Machine-learning estimates, not calculations

ZrO2 [P42/nmc], migration of interstitial Mg, tetragonal, charge +2
functional: ML-HSE06
migration barrier: 2.01 eV

SiC, Lu substituting C and migrating via a C vacancy in charge state +3, 4H
functional: estimated HSE06
migration barrier: 5.56 eV

litharge-type SnO, Sr_i^+2
functional: surrogate r2SCAN
rate-limiting migration barrier: 0.85 eV

AlAs, mobile interstitial Sn [+2], zinc-blende
functional: surrogate r2SCAN
migration barrier: 1.46 eV

LaAlO3 [R-3c], +3 state of interstitial Y, rhombohedral
functional: surrogate r2SCAN
migration energy: 2.03 eV

ZnTe [F-43m], P migration by the interstitial mechanism, zinc-blende, charge -1
functional: ML-predicted r2SCAN
activation energy for migration: 0.67 eV

diamond-cubic Si, vanadium–vacancy pair moving on the silicon sublattice, net charge 0
functional: ML-estimated DFT (r2SCAN)
migration barrier: 1.75 eV

WS2 [P63/mmc], Cr interstitial [+1], bulk 2H
functional: ML-r2SCAN
migration barrier: 0.94 eV

GaP, interstitially diffusing S in the 0 charge state, zinc-blende
functional: ML-predicted r2SCAN
hopping barrier for long-range diffusion: 0.86 eV

TiN [Fm-3m], N-site Ni with an adjacent N vacancy, rock-salt
functional: ML-predicted r2SCAN
migration barrier: 3.53 eV

GaN [P63mc], Mn on interstitial sites carrying total charge +3, wurtzite
functional: surrogate r2SCAN
long-range migration barrier: 1.29 eV

α-Al2O3, Mo interstitial in charge state +4
functional: surrogate HSE06
diffusion barrier: 3.77 eV

Cu2O [Pn-3m], Sb migration by the interstitial mechanism, cuprite, charge +3
functional: surrogate HSE06
rate-limiting migration barrier: 0.84 eV

zircon-type HfSiO4 [I4_1/amd, #141], vanadium diffusing interstitially, 1+ charge state
functional: ML-predicted r2SCAN
migration barrier: 0.99 eV

ZrSiO4, C_int in charge state 0, zircon-type
functional: surrogate HSE06
migration barrier: 1.78 eV

SnO2 [P42/mnm], Mo interstitial, q = +2, rutile
functional: estimated r2SCAN
long-range migration barrier: 1.12 eV

MgO [Fm-3m], B migration by the interstitial mechanism, rock-salt, charge +1
functional: ML-r2SCAN
rate-limiting migration barrier: 1.92 eV

GaAs [F-43m], vacancy-mediated Nb diffusion, zinc-blende, on Ga's site, paired with a vacancy of Ga, charge -2
functional: ML-r2SCAN
kinetic barrier to long-range diffusion: 2.07 eV

SiO2 [P3221], vacancy-mediated phosphorus diffusion, α-quartz, on O's site, paired with a vacancy of O, charge +1
functional: ML-estimated r2SCAN
rate-limiting migration barrier: 4.06 eV

quartz-type GeO2, diffusing Sb interstitials, q = -1
functional: estimated r2SCAN
migration barrier: 0.92 eV

HfO2, interstitial P atom with charge +1, polar orthorhombic
functional: estimated r2SCAN
hopping barrier for long-range diffusion: 1.02 eV

bixbyite Sc2O3, interstitially diffusing Sn carrying total charge +2
functional: ML-HSE06
rate-limiting migration barrier: 1.59 eV

Si3N4, Zn interstitial, q = +2, β-phase
functional: ML-estimated r2SCAN
migration barrier: 0.07 eV

BeO, substitutional P on the O sublattice diffusing with a O vacancy in charge state +1, wurtzite
functional: ML-predicted r2SCAN
hopping barrier for long-range diffusion: 2.97 eV

zinc-blende CdTe, S substituting Te and migrating via a Te vacancy with charge +2
functional: ML-HSE06
migration enthalpy: 1.16 eV

rock-salt tantalum carbide, vacancy-mediated vanadium diffusion on the C sublattice
functional: estimated r²SCAN
migration barrier: 5.42 eV

orthorhombic Si2N2O, Bi on interstitial sites in the +1 charge state
functional: ML-HSE06
diffusion barrier: 0.86 eV

NiSi, Si-site Te with an adjacent Si vacancy, orthorhombic
functional: ML-predicted r2SCAN
migration barrier: 1.84 eV

zinc-blende InP, Pt on interstitial sites [0]
functional: surrogate r2SCAN
migration barrier: 0.7 eV

WSe2 [P63/mmc], Sn_int with charge 0, bulk 2H
functional: surrogate r2SCAN
migration barrier: 1.25 eV

diamond-cubic carbon, interstitial vanadium diffusion, q = +3
functional: ML-HSE06 hybrid DFT
migration barrier: 2.47 eV

HfZrO4, interstitial Cr carrying total charge 0, ordered ferroelectric
functional: surrogate HSE06
diffusion barrier: 1.7 eV